Rough figures, taken from calculations and perturbed at random.

For a system consisting of zirconium at the scandium position adjacent to fluorine at the oxygen position (Zr_Sc–F_O) in cubic Sc2O3, the approximate HSE transition level ε(+2/+1) measured down from the CBM is about 1.31 eV.
The approximate HSE transition level ε(+1/-1) measured down from the CBM for interstitial oxygen adjacent to tin at the gallium position (O_i–Sn_Ga) in InGaZnO4 (P2/m, monoclinic, an ordered alloy) (remark: Sn_Ga–O_i(+1) is lower with its parts further apart) is about 1.23 eV.
In the case of an aluminum-site vacancy adjacent to fluorine at the oxygen position (V_Al–F_O) in rhombohedral LaAlO3 (remark: the host may rearrange around F_O–v_Al(+2); the host may rearrange around F_O–v_Al(+1)), the transition level ε(+2/+1) measured down from the CBM from approximate HSE is 4.7 eV.
When C on O's site next to a vacancy of O in monoclinic HfO2 (P21/c) (remark: at or just beyond a band edge in HSE06) is treated with approximate PBE0, the transition level ε(-2/-3) measured down from the CBM is about -0.05 eV.
For yttrium at the hafnium position adjacent to tungsten at the hafnium position (Y_Hf–W_Hf) in ordered Hf0.5Zr0.5O2 (Pc, monoclinic, an ordered alloy), the approximate HSE transition level ε(+1/0) measured down from the CBM is 2.8 eV.
The approximate HSE data give the transition level ε(0/-1) measured down from the CBM for carbon at the nitrogen position (C_N) in Si2N2O (Cmc2_1, orthorhombic) as 3.55 eV.
For a system consisting of an oxygen-site vacancy adjacent to fluorine at the oxygen position (V_O–F_O) in θ-Al2O3 (C2/m, monoclinic), the approximate HSE transition level ε(+3/+1) measured down from the CBM is about 3.70 eV.
Approximate HSE transition level ε(0/-3) measured down from the CBM for a gallium-site vacancy adjacent to magnesium at the zinc position (V_Ga–Mg_Zn) in InGaZnO4 (P2/m, monoclinic, an ordered alloy) (remark: the host may rearrange around Mg_Zn–v_Ga(0)): 1.33 eV.
Q: What is the approximate HSE transition level ε(+1/0) measured down from the CBM for the hydrogen interstitial adjacent to a boron-site vacancy (H_i–V_B) in cubic BN? A: about 5.2 eV.
Density functional theory with approximate HSE puts the transition level ε(+4/0) measured down from the CBM for Mg on Zn's site next to N on O's site in InGaZnO4 (P2/m, an ordered alloy) (remark: Mg_Zn–N_O(+4) has rearranged away from the named sites; Mg_Zn–N_O(+4) may not be converged) at about 1.44 eV.
Method: approximate HSE; property: transition level ε(+2/-1) measured down from the CBM; structure: a zinc-on-gallium antisite adjacent to nitrogen at the oxygen position (Zn_Ga–N_O) in InGaZnO4 (P2/m, monoclinic, an ordered alloy) (remark: the host may rearrange around N_O–Zn_Ga(+2)); value: about 1.41 eV.
